Surrogate-model predictions

At the estimated HSE06 level, Br on O's site next to C on O's site in monoclinic HfO2 in P21/c (remark: shallow levels aren't counted) shows a (+1/−1) transition level above the valence band of 3.02 eV.
According to ML-predicted HSE06, Pt on a lattice site adjacent to a Be interstitial in diamond cubic Si in #227 (remark: shallow levels aren't counted) has a (+2/+1) double donor level above the valence band of 0.16 eV.
According to ML-estimated HSE06, W incorporated on the Zr sublattice adjacent to a Cu interstitial in monoclinic ZrO2 (remark: shallow levels aren't counted) has a (+2/+1) double donor level above the valence band of 3.3 eV.
According to surrogate HSE06, Nb incorporated on the In sublattice adjacent to Re incorporated on the Ga sublattice in Ga1 In1 O4 Zn1 in #10 (long-range-ordered alloy) (remark: shallow levels aren't counted) has a (+6/+5) transition level above the valence band of 1.04 eV.